{"compound": "Ni₁₆S₇", "space_group": "No. 217", "method": "ML-r2SCAN, quasi-harmonic to first order", "α_V/3 at room temperature (r2SCAN) [×10⁻⁶ K⁻¹]": 11.9}
{"compound": "YNb₂Al", "space_group": "No. 166", "method": "ML-r2SCAN, quasi-harmonic to first order", "α_V/3 at room temperature (r2SCAN) [×10⁻⁶ K⁻¹]": 8.0}
{"compound": "Hf₅Zn₂N₃", "space_group": "No. 166", "method": "ML-r2SCAN", "α_V/3 at room temperature [×10⁻⁶ K⁻¹]": 8.0}
{"compound": "Zr₂CdC", "space_group": "No. 63", "method": "ML-r2SCAN, quasi-harmonic to first order", "α_V/3 at room temperature (r2SCAN) [×10⁻⁶ K⁻¹]": 8.4}
{"compound": "Am₃V₄Cu₃O₁₆", "space_group": "No. 2", "method": "ML-r2SCAN", "α_V/3 at room temperature [×10⁻⁶ K⁻¹]": 9.0}
{"compound": "KBaPuO₄", "space_group": "No. 146", "method": "ML-r2SCAN+rVV10, quasi-harmonic to first order", "α_V/3 at room temperature (r2SCAN) [×10⁻⁶ K⁻¹]": 13.2}
{"compound": "Hf3Cu2Ge6C3", "space_group": "P3", "method": "ML-r2SCAN, quasi-harmonic to first order", "α_V/3 at room temperature (r2SCAN) [×10⁻⁶ K⁻¹]": 9.2}
{"compound": "Zr₁₁C₈", "space_group": "No. 96", "method": "ML-r2SCAN, quasi-harmonic to first order", "α_V/3 at room temperature (r2SCAN) [×10⁻⁶ K⁻¹]": 5.6}
{"compound": "Co₂MgW₂Si₃N₈", "space_group": "No. 194", "method": "ML-r2SCAN+rVV10, quasi-harmonic to first order", "α_V/3 at room temperature (r2SCAN) [×10⁻⁶ K⁻¹]": 4.8}
{"compound": "Sn₂P₄Os₃", "space_group": "No. 58", "method": "ML-r2SCAN, quasi-harmonic to first order", "α_V/3 at room temperature (r2SCAN) [×10⁻⁶ K⁻¹]": 6.1}
{"compound": "Dy2FeC4", "space_group": "Ibam", "method": "ML-r2SCAN, quasi-harmonic to first order", "α_V/3 at room temperature (r2SCAN) [×10⁻⁶ K⁻¹]": 6.9}
{"compound": "ScPd₈Te₂", "space_group": "No. 71", "method": "ML-r2SCAN, quasi-harmonic to first order", "α_V/3 at room temperature (r2SCAN) [×10⁻⁶ K⁻¹]": 14.9}
{"compound": "Mn2SiC", "space_group": "R-3m", "method": "ML-r2SCAN", "α_V/3 at room temperature [×10⁻⁶ K⁻¹]": 9.5}
{"compound": "CaZrN₂", "space_group": "No. 129", "method": "ML-r2SCAN", "α_V/3 at room temperature [×10⁻⁶ K⁻¹]": 8.1}
{"compound": "BaSrTeO₅", "space_group": "No. 62", "method": "ML-r2SCAN", "α_V/3 at room temperature [×10⁻⁶ K⁻¹]": 11.7}
{"compound": "IrPtGe", "space_group": "P4/nmm", "method": "ML-r2SCAN", "α_V/3 at room temperature [×10⁻⁶ K⁻¹]": 8.7}
{"compound": "SrMgSi", "space_group": "No. 129", "method": "ML-r2SCAN, quasi-harmonic to first order", "α_V/3 at room temperature (r2SCAN) [×10⁻⁶ K⁻¹]": 14.8}
{"compound": "CoB₃O₆", "space_group": "No. 155", "method": "ML-r2SCAN, quasi-harmonic to first order", "α_V/3 at room temperature (r2SCAN) [×10⁻⁶ K⁻¹]": 6.0}
{"compound": "Ti₃TaAl₂C₂", "space_group": "No. 156", "method": "ML-r2SCAN", "α_V/3 at room temperature [×10⁻⁶ K⁻¹]": 6.7}
{"compound": "Sc₃CsRu₈Sn₄", "space_group": "No. 221", "method": "ML-r2SCAN, quasi-harmonic to first order", "α_V/3 at room temperature (r2SCAN) [×10⁻⁶ K⁻¹]": 10.3}
{"compound": "Mg₂ZnHgSeO₇", "space_group": "No. 6", "method": "ML-r2SCAN, quasi-harmonic to first order", "α_V/3 at room temperature (r2SCAN) [×10⁻⁶ K⁻¹]": 8.1}
{"compound": "Sr₂Pt₃O₈", "space_group": "No. 166", "method": "ML-r2SCAN, quasi-harmonic to first order", "α_V/3 at room temperature (r2SCAN) [×10⁻⁶ K⁻¹]": 4.8}
{"compound": "Y2Ga2Ge", "space_group": "C2/m", "method": "ML-r2SCAN, quasi-harmonic to first order", "α_V/3 at room temperature (r2SCAN) [×10⁻⁶ K⁻¹]": 12.5}
{"compound": "NaTlF₄", "space_group": "No. 186", "method": "ML-r2SCAN+rVV10, quasi-harmonic to first order", "α_V/3 at room temperature (r2SCAN) [×10⁻⁶ K⁻¹]": 25.1}
{"compound": "Ba₃Ga₂Ge₃C₁₂", "space_group": "No. 164", "method": "ML-r2SCAN, quasi-harmonic to first order", "α_V/3 at room temperature (r2SCAN) [×10⁻⁶ K⁻¹]": 8.1}
{"compound": "Co3TiO6", "space_group": "Ia-3", "method": "ML-r2SCAN, quasi-harmonic to first order", "α_V/3 at room temperature (r2SCAN) [×10⁻⁶ K⁻¹]": 6.6}
{"compound": "Hf3ZrBN3", "space_group": "Pm-3m", "method": "ML-r2SCAN, quasi-harmonic to first order", "α_V/3 at room temperature (r2SCAN) [×10⁻⁶ K⁻¹]": 6.3}
{"compound": "Sc₄RhBi", "space_group": "No. 11", "method": "ML-r2SCAN, quasi-harmonic to first order", "α_V/3 at room temperature (r2SCAN) [×10⁻⁶ K⁻¹]": 12.0}
{"compound": "MnTePd₃Au₆", "space_group": "No. 148", "method": "ML-r2SCAN, quasi-harmonic to first order", "α_V/3 at room temperature (r2SCAN) [×10⁻⁶ K⁻¹]": 16.9}
{"compound": "LaOF", "space_group": "No. 166", "method": "ML-r2SCAN, quasi-harmonic to first order", "α_V/3 at room temperature (r2SCAN) [×10⁻⁶ K⁻¹]": 12.1}
{"compound": "Hf₆GaC₄", "space_group": "No. 63", "method": "ML-r2SCAN, quasi-harmonic to first order", "α_V/3 at room temperature (r2SCAN) [×10⁻⁶ K⁻¹]": 6.0}
{"compound": "ZrNi₃Ge₂", "space_group": "No. 12", "method": "ML-r2SCAN, quasi-harmonic to first order", "α_V/3 at room temperature (r2SCAN) [×10⁻⁶ K⁻¹]": 10.4}